Machine-learning estimates, not calculations

ML-predicted DFT-HSE06 gives Br on O's site next to Si on Al's site in rhombohedral LaAlO3 (R-3c) (remark: shallow levels aren't counted) a (+2/+4) level relative to the valence band maximum of 0.19 eV.
ML-predicted DFT-HSE06 predicts that F on O's site next to S on O's site in HfO2 (Pca21) (remark: shallow levels aren't counted) has a (+3/+5) level relative to the valence band maximum of 1.23 eV.